Crystal & Theory & Remark & Threshold-voltage change (ΔV$_{TH}$) [V] \\
\hline
amorphous SiO2/HfO2 with an oxide layer of 75% Gd and 25% Sr & ML-DFT-r2SCAN & a learned potential made the glass; this method failed a lab check; the HfO2 is largely crystalline & -0.67 \\
a-SiO$_2$/molybdenum oxide/a-HfO$_2$ heterostructure & ML-DFT-r2SCAN & a learned potential made the glass; this method failed a lab check; the HfO2 is largely crystalline & -0.25 \\
amorphous SiO$_2$–HfO$_2$ dielectric stack incorporating a layer of Lu–Yb–O with cation fractions of 50% Lu and 50% Yb & ML-DFT-r2SCAN & a learned potential made the glass; this method failed a lab check; the HfO2 is largely crystalline & -0.26 \\
amorphous SiO$_2$–HfO$_2$ dielectric stack incorporating a layer of Ac–Ba–O with cation fractions of 75% Ac and 25% Ba & ML-DFT-r2SCAN & a learned potential made the glass; this method failed a lab check; the HfO2 is largely crystalline & -0.83 \\
amorphous SiO2/HfO2 with an oxide layer of 75% Li and 25% Zr & ML-DFT-r2SCAN & a learned potential made the glass; this method failed a lab check; the HfO2 is largely crystalline & -0.74 \\
amorphous SiO$_2$–HfO$_2$ dielectric stack incorporating a layer of La–Yb–O with cation fractions of 50% La and 50% Yb & ML-DFT-r2SCAN & a learned potential made the glass; this method failed a lab check; the HfO2 is largely crystalline & -0.47 \\
amorphous SiO2/HfO2 with an oxide layer of 75% Eu and 25% Tm & ML-DFT-r2SCAN & a learned potential made the glass; this method failed a lab check; the HfO2 is largely crystalline & -0.38 \\
amorphous SiO2/HfO2 with an oxide layer of 50% Gd and 50% La, at 3.6×10¹⁴ cations/cm² & ML-DFT-r2SCAN & a learned potential made the glass; this method failed a lab check; the HfO2 is largely crystalline & -0.56 \\
amorphous SiO$_2$–HfO$_2$ dielectric stack incorporating a layer of Mg–Y–O with cation fractions of 50% Mg and 50% Y & ML-DFT-r2SCAN & a learned potential made the glass; this method failed a lab check; the HfO2 is largely crystalline & -0.37 \\
amorphous SiO2/HfO2 with an oxide layer of 75% Zr and 25% Li & ML-DFT-r2SCAN & a learned potential made the glass; this method failed a lab check; the HfO2 is largely crystalline & -0.36 \\
amorphous SiO$_2$–HfO$_2$ dielectric stack incorporating a layer of Ta–Nd–O with cation fractions of 75% Ta and 25% Nd & ML-DFT-r2SCAN & a learned potential made the glass; this method failed a lab check; the HfO2 is largely crystalline & -0.22 \\
amorphous SiO$_2$–HfO$_2$ dielectric stack incorporating a layer of Gd–Mg–O with cation fractions of 50% Gd and 50% Mg & ML-DFT-r2SCAN & a learned potential made the glass; this method failed a lab check; the HfO2 is largely crystalline & -0.41 \\